1. NaMgPSO₃·9H₂O in P2₁, #4: ML-r²SCAN+rVV10 effective mass of a hole (m*_h) 18 m_e
2. Ge₁₄H₂₂O₈P₂Se₂ in P1̄, #2: ML-r²SCAN+rVV10 electron band mass 1.3 m_e
3. amorphous B59Al35Hf6 oxide: ML-r²SCAN with HSE06's shift (remark: a learned potential made the glass; this method failed a lab check) estimated optical band gap (Tauc) 6.6 eV
4. Pnma PtGe(101) on I41/a AgTcO4(001): ML-r²SCAN+rVV10 (remark: this method failed a lab check) work of separation (WoS) 1.0 J/m²
5. SrCoSbO₅ in P2₁/c, #14: ML-hybrid DFT (HSE06) estimated energy gap 3.2 eV
6. Hf3Al3PbO6 in Fdd2: ML-DFT (r2SCAN) ΔE_f -2.6 eV atom⁻¹
7. CaCo₂Sb₂O₈ in Cmc2₁, #36: ML-hybrid DFT (HSE06) ion-clamped dielectric constant 3.7
8. NaReSiO₆ in P2₁/m, #11, Na and Re on each other's sites, charge: 0: ML-DFT (r2SCAN) formation energy of a close antisite pair 5.7 eV
9. KCdBr3 in Pnma: ML-r²SCAN and r²SCAN+rVV10 static relative permittivity 8
10. Sm/SiGe(001) Schottky contact: ML-DFT (r2SCAN) interfacial energy -2.4 J/m²
11. Zn₃Ga₈ in Pm3̄m, #221: ML-DFT (r2SCAN) G-modulus 18 GPa
12. InGaAs (In fraction 0.8125)/InAsSb (Sb fraction 0.1875), pseudomorphic on InP(001): ML-HSE06 with spin–orbit coupling (remark: this method failed a lab check) conduction-band offset (InAs₀.₈₁₂₅Sb₀.₁₈₇₅ minus In₀.₈₁₂₅Ga₀.₁₈₇₅As) 0.0 eV
13. NaAlAs2O7 in P21/c: ML-r²SCAN+rVV10 K_0 89 GPa
14. Yb/diamond(110) Schottky contact: ML-DFT (r2SCAN) interfacial energy 3.4 J/m²
15. a-Fe-B-Ge-Hf (27 at.% B, 12 at.% Ge and 7 at.% Hf, balance Fe): ML-DFT (r2SCAN) (remark: a learned potential made the glass; the modulus is about 15% above a fully relaxed glass's) modulus of elasticity 166 GPa
16. RbScSnO₄ in Pm, #6: ML-r²SCAN+U effective mass of a hole (m*_h) 4 m_e
17. melt-quenched amorphous aluminum germanium lanthanum oxide (Ge/(Al+Ge+La) = 0.21, La/(Al+Ge+La) = 0.09): an ML model of a learned potential ρ 3.6 g cm⁻³
18. Pt₃Ga/CdSe(0001̄) Schottky contact: ML-DFT (r2SCAN) interfacial energy 0.9 J/m²
19. HfNb₃ in Immm, #71, (010)-oriented surface: ML-DFT (r2SCAN) specific surface energy 2.1 J/m²
20. CuSi in Pm3̄m, #221, (100)-oriented surface: ML-DFT (r2SCAN) work function φ 4.7 eV
21. CoV₃O₉ in Pccn, #56: ML-r²SCAN+U effective mass of a hole (m*_h) 9 m_e
22. Ca₃Ni₂ in R3̄, #148: ML-DFT (r2SCAN) estimated energy gap 0.0 eV
23. NaNbO₃/SrTiO₃, pseudomorphic on Ba₀.₅Pb₀.₅Zr₀.₅Ge₀.₅O₃(001): an ML model of a dielectric-dependent hybrid with spin–orbit coupling (remark: this method failed a lab check) valence-band offset (NaNbO₃ minus SrTiO₃) -0.1 eV
24. Sc3MnPt4 in P4/mmm: ML-DFT (PBEsol) K_0 156 GPa